Machine-learning estimates, not calculations

Task: estimate the ML-predicted HSE06 result for substitutional P on the Al sublattice next to Sc substituting for La in rhombohedral LaAlO3 (remark: shallow levels aren't counted).
Answer: charge transition level (0/-1) below the conduction band minimum 0.02 eV

Task: estimate the ML-predicted HSE06 result for the nearest-neighbour pair of Re substituting for Mo and one Cr atom in an interstitial position in bulk 2H-MoS2 (remark: shallow levels aren't counted).
Answer: +2/+1 thermodynamic level below the CBM 1.01 eV

Q: What does surrogate HSE06 give for Ta on Hf's site next to interstitial Zr in HfZrO4 (Pc) (an ordered alloy) (remark: shallow levels aren't counted)?
A: The transition level below conduction band (+5/+3) is 2.19 eV.

Task: estimate the ML-estimated HSE06 result for one In atom in place of a host Ti atom as a nearest neighbour of substitutional Ca on the Ti site in anatase TiO2 (I41/amd) (remark: shallow levels aren't counted).
Answer: transition level below conduction band (0/-1) 2.73 eV

Task: estimate the ML-estimated HSE06 result for substitutional sodium on the zinc sublattice beside cadmium replacing a zinc atom in zinc-blende ZnS (remark: shallow levels aren't counted).
Answer: 0/-1 transition level relative to the CBM (downward) 2.79 eV

Q: What does ML-estimated HSE06 give for B replacing a Sn atom paired with I replacing an O atom in rutile SnO2 (P42/mnm) (remark: shallow levels aren't counted)?
A: The transition level below conduction band (+1/0) is 1.75 eV.

Q: What does ML-estimated HSE06 give for a complex of Ge in place of one C atom and an extra, interstitial Cu atom in diamond (remark: shallow levels aren't counted)?
A: The transition level below conduction band (+1/0) is 1.97 eV.

Task: estimate the ML-estimated HSE06 result for N on the O sublattice immediately neighbouring Ca substituting for Si in α-quartz SiO2 (remark: shallow levels aren't counted).
Answer: depth of the -2/-3 level below the CBM 2.05 eV

Task: estimate the estimated HSE06 result for the nearest-neighbour configuration of Nb at a site normally held by La and an interstitial Li atom in hexagonal La2O3 (P-3m1) (remark: shallow levels aren't counted).
Answer: charge transition level (+2/+1) below the conduction band minimum 1.54 eV

Q: What does ML-predicted HSE06 give for N on O's site next to Te on O's site in monoclinic HfO2 (P21/c) (remark: shallow levels aren't counted)?
A: The distance of the +7/+5 level below the conduction band is 4.88 eV.

Task: estimate the surrogate HSE06 result for the N_i defect in the first coordination shell of Zr substituting for Ga in β-Ga2O3 (remark: shallow levels aren't counted).
Answer: transition level below conduction band (+1/0) 2.15 eV

Task: estimate the ML-estimated HSE06 result for Si at a site normally held by Ga directly beside one Co atom in an interstitial position in 3C-GaP (remark: shallow levels aren't counted).
Answer: energy of the +2/+1 transition below the conduction band bottom 0.89 eV

Task: estimate the ML-predicted HSE06 result for interstitial Cu next to interstitial vanadium (V, which isn't a vacancy) in zinc-blende SiGe (F-43m) (an ordered alloy) (remark: shallow levels aren't counted).
Answer: charge-state transition level (+1/+2) under the CBM 0.69 eV

Q: What does surrogate HSE06 give for Hf on Al's site next to I on O's site in α-Al2O3 (remark: shallow levels aren't counted)?
A: The ε(+2/+1) measured down from the conduction band edge is 2.11 eV.

Task: estimate the estimated HSE06 result for a complex of the N_i defect and an extra F atom between lattice sites at nearest-neighbour separation in wurtzite GaN (P63mc) (remark: shallow levels aren't counted).
Answer: energy of the +2/+1 transition below the conduction band bottom 2.26 eV

Q: What does ML-estimated HSE06 give for the Cu_W-V_W pair in bulk 2H-WS2 (remark: shallow levels aren't counted)?
A: The -2/-3 level below the conduction band minimum is 0.26 eV.

Task: estimate the ML-predicted HSE06 result for a complex of a carbon atom occupying an aluminum site and sulfur in place of one nitrogen atom in wurtzite AlN (remark: shallow levels aren't counted).
Answer: transition level below conduction band (+1/0) 2.27 eV

Q: What does surrogate HSE06 give for rhenium at a boron site next to a fluorine atom at an interstitial site in cubic BAs (F-43m) (remark: shallow levels aren't counted)?
A: The transition level below conduction band (+1/0) is 0.87 eV.

Task: estimate the estimated HSE06 result for As on Si's site next to interstitial Li in diamond cubic Si (Fd-3m) (remark: shallow levels aren't counted).
Answer: +2/0 thermodynamic level below the CBM 0.25 eV

Task: estimate the ML-HSE06 result for Zn on Be's site next to interstitial F in alpha-BeO (remark: shallow levels aren't counted).
Answer: transition level below conduction band (-1/-3) 0.81 eV

Q: What does ML-estimated HSE06 give for the Ta_Zn-Cl_i pair in wurtzite ZnO (P63mc) (remark: shallow levels aren't counted)?
A: The transition level below conduction band (+3/+2) is 1 eV.

Q: What does ML-predicted HSE06 give for the Cu_Y-N_O complex in bixbyite Y2O3 (remark: shallow levels aren't counted)?
A: The CBM-referenced depth of ε(+1/-1) is 3.12 eV.

Task: estimate the ML-estimated HSE06 result for In on Si's site next to Mg on Si's site in beta-Si3N4 (remark: shallow levels aren't counted).
Answer: transition level below conduction band (+1/0) 5.62 eV

Task: estimate the ML-predicted HSE06 result for a complex of Te at a site normally held by Se and the O_i defect at nearest-neighbour separation in 2H-WSe2 (remark: shallow levels aren't counted).
Answer: transition level below conduction band (0/-2) 0.21 eV